This document contains no calculations or measurements, only machine-learned estimates of what each named method would give. Some random noise has been added.

ML-estimated r2SCAN+rVV10 | Co(0001) bonded to tetragonal zirconia-type HfO2(001) with 3.9e14 atoms/cm² of F in between (remark: this method failed a lab check: a work of adhesion's change between two substrates) | relaxed separation work | 1.6 J/m²
We report the ML-estimated r2SCAN work of separation (relaxed separated slabs minus the joined interface, per unit area, with the impurity on its preferred side) for Rh(111) deposited over 1/4 ML of H on Hf-ended SrHfO3(101) (orthorhombic perovskite structure) (remark: not checked against measurements) as 0.9 J/m2.
Here the work of separation (relaxed separated slabs minus the joined interface, per unit area, with the impurity on its preferred side) for Ag(001) on GeO2(100) (rutile structure) with 4.0e14 Cl atoms per square centimetre where the two meet (remark: this method failed a lab check: a work of adhesion's change between two substrates) is given by ML-estimated r2SCAN+rVV10 as 0.4 J/m2.
In this work, the interfacial work of separation for the Pd(111)/BaO(001) (rock salt structure) junction incorporating Zr at 1/3 monolayer coverage (remark: this method failed a lab check: a work of adhesion's change between two substrates) at the ML-estimated r2SCAN+rVV10 level is 1.6 J/m².
